Learned estimates of DFT results for real and hypothetical materials (not first-principles results).

| formula | method | specific interface energy γi [J/m^2] |
|---|---|---|
| WRh3 on diamond(001) | ML-r²SCAN | 4.26 |
| dirhodium phosphide contact on O-terminated diamond(100) | ML-r²SCAN | -0.85 |
| Rh2Si contact on zinc sulfide (110) | ML-r²SCAN | 1.37 |
| MgIr2 contact on 4H-SiC(0001) | ML-r²SCAN | 0.95 |